Properties predicted by machine learning for real and hypothetical materials:

cubic BeSe (100) with a cubic CoSi2 (110) overlayer by ML-r2SCAN+rVV10 (remark: this method failed a lab check) → ideal work of separation 1.11 J m⁻²
tetragonal PrSF (001) with a cubic CsPbCl3 (100) overlayer by ML-r2SCAN+rVV10 (remark: this method failed a lab check) → ideal work of separation 0.61 J m⁻²